Machine-learning estimates, not calculations

{"compound": "tetragonal CdSnP2(100)/tetragonal LaOCl(001) junction", "method": "ML-estimated r2SCAN+rVV10", "W_sep [J/m^2]": 0.4}
{"compound": "tetragonal Nb3Si(100)/orthorhombic GdScO3(110) junction", "method": "ML-estimated r2SCAN+rVV10", "remark": "this method failed a lab check: work of separation", "W_sep [J/m^2]": 2.4}
{"compound": "tetragonal BiOCl(001)/tetragonal ZnGa2Se4(001) junction", "method": "ML-estimated r2SCAN+rVV10", "W_sep [J/m^2]": 0.5}
{"compound": "cubic CdS(111)B/InSe(0001) (P-6m2) junction", "method": "ML-estimated r2SCAN+rVV10", "W_sep [J/m^2]": 0.4}
{"compound": "orthorhombic BaZnOS(010)/orthorhombic Sr3As4(110) junction", "method": "ML-estimated r2SCAN+rVV10", "W_sep [J/m^2]": 0.6}
{"compound": "tetragonal Zr2Si(001)/tetragonal LaOCl(001) junction", "method": "ML-estimated r2SCAN+rVV10", "remark": "this method failed a lab check: work of separation", "W_sep [J/m^2]": 1}
{"compound": "tetragonal NbP(103)/cubic ZnSe(110) junction", "method": "ML-estimated r2SCAN+rVV10", "remark": "this method failed a lab check: work of separation", "W_sep [J/m^2]": 0.7}
{"compound": "orthorhombic PtGe2(010)/cubic Ir(100) junction", "method": "ML-estimated r2SCAN+rVV10", "W_sep [J/m^2]": 3.8}
{"compound": "hexagonal Re(10-11)/rhombohedral NaLuS2(10-14) junction", "method": "ML-estimated r2SCAN+rVV10", "remark": "this method failed a lab check: work of separation", "W_sep [J/m^2]": 1.4}
{"compound": "orthorhombic BaPd(010)/cubic MgTe2(100) junction", "method": "ML-estimated r2SCAN+rVV10", "remark": "this method failed a lab check: work of separation", "W_sep [J/m^2]": 1.6}
{"compound": "I4/mcm Fe2B(001) on I-42d SiO2(100)", "method": "ML-estimated r2SCAN+rVV10", "remark": "this method failed a lab check: work of separation", "W_sep [J/m^2]": 2.1}
{"compound": "tetragonal TlInSe2(211)/tetragonal AgIn5Se8(001) junction", "method": "ML-estimated r2SCAN+rVV10", "W_sep [J/m^2]": 0.4}